Output of a DFT surrogate for known or invented materials.

| formula | symmetry | case | theory | remark | result |
|---|---|---|---|---|---|
| Ni2CaO3 | C2/m | Ca-site vacancy | an ML model of the study of a defect (r2SCAN+rVV10, against HSE06's band edges, with one trapped carrier's self-interaction removed) | further charges may be stable | defect formation energy E_f (EF at midgap, most favorable chemical potentials) -0.04 eV |
| Sc2Cr3O12 | Pbcn | interstitial H | an ML model of the study of a defect (r2SCAN, against HSE06's band edges) | further charges may be stable | defect formation energy E_f (EF at midgap, most favorable chemical potentials) -0.23 eV |
| Ca2Ta2O7 | C2/m | Dy incorporated on the Ca sublattice, at the defect's most favorable μ limit | ML-r2SCAN with HSE06 band edges | further charges may be stable | midgap formation energy -1.01 eV |
| YAgSe2 | P212121 | interstitial H, in the growth that favours it most | ML-r2SCAN with HSE06 band edges | further charges may be stable | midgap formation energy 1.79 eV |